Estimated by a model fitted to DFT

formula & symmetry & case & functional & result \\
\hline
indium gallium zinc oxide (InGaZnO₄) & P2/m, No. 10 & complex of Be substituting for In and Hf substituting for In, ordered mixed crystal & estimated HSE06 & binding energy (positive if they attract) (Be_In(+1) + Hf_In(+1) → Be_In–Hf_In(+2)) -0.04 eV \\
β-Si₃N₄ & - & complex of S substituting for N and a C interstitial & ML-predicted HSE06 & binding energy (positive if they attract) (S_N(+1) + C_i(-1) → S_N–C_i(0)) 1.61 eV \\
bixbyite In₂O₃ & - & complex of Ca substituting for In and interstitial O & ML-HSE06 & binding energy (positive if they attract) (Fermi level at the host's own trapped hole's level) 1.02 eV \\
monoclinic HfO₂ & - & complex of Nb substituting for Hf and a Li interstitial & estimated HSE06 & binding energy (positive if they attract) (Fermi level at mid-gap) -0.09 eV \\